* amorphous Ni66Zr34 oxide: ML-r2SCAN+rVV10 (remark: a learned potential made the glass) Young's modulus 121 GPa